These calculated values have been blurred a little, so none is exact

A complex of Ti at a Hf site and a V_Hf vacancy in monoclinic HfO2 (P21/c) was studied in approximate HSE06 (remark: the host may rearrange around Ti_Hf–v_Hf(-2); Ti_Hf–v_Hf(-4) may not be converged; Ti_Hf–v_Hf can rearrange into a lower defect), where its (-2/-4) level measured from the valence band maximum equals 1.42 eV.